# Machine-learning estimates for known or invented materials (not calculations)

ScNi/4H-SiC(0001̄) Schottky junction by ML-r2SCAN -> interface energy per unit area 1.08 J m⁻²
TiH₂/AlAs(110) Schottky junction by ML-r2SCAN -> interface energy per unit area 1.17 J m⁻²